These calculated values have been blurred a little, so none is exact

[approximate HSE06] 4H-SiC in P63mc, complex of interstitial F and a F_i interstitial (remark: the host may rearrange around F_i–F_i(+2)): complex binding energy with E_F at the valence band's top = 1.14 eV
[approximate HSE06] Si2N2O in Cmc21, nearest-neighbor pair of C substituting for N and a B atom occupying a Si site (remark: B_Si–C_N can rearrange into a lower defect): binding energy of the complex formed via B_Si(-1) + C_N(0) → B_Si–C_N(-1) = 0.37 eV
[approximate HSE06] HfZrO4 in Pc, first-neighbour pair formed by the Mg_Hf substitutional defect and Al occupying one Hf site, an ordered alloy: binding energy for Al_Hf(-1) + Mg_Hf(-2) → Al_Hf–Mg_Hf(-3) = -0.05 eV
[approximate HSE06] zinc-blende ZnSe in F-43m, single In atom replacing Zn next to a vacant Zn site: association energy for In_Zn(+1) + v_Zn(-2) → In_Zn–v_Zn(-1) = 1.36 eV
[approximate HSE06] α-quartz SiO2, N on O's site next to interstitial Cu: binding energy for N_O(-1) + Cu_i(+1) → N_O–Cu_i(0) = 2.41 eV
[approximate HSE06] wurtzite AlN, nearest-neighbor pair of a titanium atom occupying an aluminum site and oxygen on the nitrogen site: binding energy (positive if they attract) (O_N(+1) + Ti_Al(0) → O_N–Ti_Al(+1)) = 0.05 eV
[approximate HSE06] diamond, Sn on C's site next to Sn on C's site (remark: Sn_C–Sn_C(0) may not be converged): binding energy (positive if they attract) (between neutral defects) = -5.2 eV
[approximate HSE06] wurtzite GaN, P_N-Sc_Ga complex: binding energy of the complex formed via P_N(+1) + Sc_Ga(0) → P_N–Sc_Ga(+1) = -0.38 eV
[approximate HSE06] monoclinic ZrO2 in P21/c, one O atom in an interstitial position paired with one O atom in an interstitial position at nearest-neighbour distance: pair binding energy (O_i(-2) + O_i(0) → O_i–O_i(-2)) = 0.49 eV
[approximate HSE06] diamond-cubic Ge in Fd-3m, As on Ge's site next to As on Ge's site: binding energy (positive if they attract) (As_Ge(+1) + As_Ge(+1) + e⁻ → As_Ge–As_Ge(+1)) = -0.17 eV
[approximate HSE06] hafnon, HfSiO4, Al on Si's site next to Ti on Hf's site: energy lowering upon pairing, Al_Si(+1) + Ti_Hf(0) → Al_Si–Ti_Hf(+1) = -0.08 eV
[approximate HSE06] α-Al2O3, single H interstitial and Zn at a site normally held by Al on neighbouring sites: binding energy in the neutral charge state = 5.93 eV
[approximate HSE06] cubic BAs in F-43m, B monovacancy and a single As atom replacing B on neighbouring sites: complex binding energy with E_F at the valence band's top = 0.4 eV
[approximate HSE06] beta-Ga2O3, N substituting for O next to a single Li atom replacing Ga (remark: Li_Ga–N_O(+5) has rearranged away from the named sites; the host may rearrange around Li_Ga–N_O(+5); Li_Ga–N_O(+5) may not be converged): binding energy for E_F pinned at the host's own trapped hole's level = 3.83 eV
[approximate HSE06] rhombohedral LaAlO3, single Sr atom replacing La and the Si-on-Al substitution on neighbouring sites: defect-pair binding energy for Si_Al(+1) + Sr_La(0) → Si_Al–Sr_La(+1) = 0.44 eV
[approximate HSE06] zinc-blende InP, vacancy on the P site beside S in place of one P atom (remark: the host may rearrange around S_P–v_P(0)): stabilization energy of the pair in S_P(+1) + v_P(-1) → S_P–v_P(0) = 0.55 eV
[approximate HSE06] cuprite Cu2O, Mg on Cu's site next to a vacancy of O (remark: the host may rearrange around Mg_Cu(-1)): binding energy of the -1 complex = 0.33 eV
[approximate HSE06] diamond cubic Si, interstitial C atom next to the Sn_Si substitutional defect: energy released by the reaction Sn_Si(0) + C_i(0) → Sn_Si–C_i(0) = 0.2 eV
[approximate HSE06] InGaZnO4 in P2/m, Hf on In's site next to Zn on Ga's site, an ordered alloy: binding energy (positive if they attract) (Hf_In(+1) + Zn_Ga(0) → Hf_In–Zn_Ga(+1)) = 0.01 eV
[approximate HSE06] polar orthorhombic HfO2, Si on the Hf sublattice with Mg occupying one Hf site as its nearest neighbour (remark: the host may rearrange around Mg_Hf–Si_Hf(0); the host may rearrange around Mg_Hf(0)): binding energy (positive if they attract) (between neutral defects) = 1.98 eV
[approximate HSE06] bixbyite In2O3, one Ga atom in place of a host In atom adjacent to substitutional Sn on the In site: binding energy (positive if they attract) (Fermi level at mid-gap) = -0.33 eV
[approximate HSE06] zinc-blende GaAs in F-43m, S_As-Si_As pair: neutral binding energy = 1.48 eV
[approximate HSE06] BN in F-43m, Si_B-H_i complex: binding energy (positive if they attract) (Si_B(+1) + H_i(+1) → Si_B–H_i(+2)) = -0.55 eV
[approximate HSE06] bulk 2H-MoS2, substitutional C on the S sublattice paired with a Cl_S substitution: binding energy for C_S(-1) + Cl_S(+1) → C_S–Cl_S(0) = 0.43 eV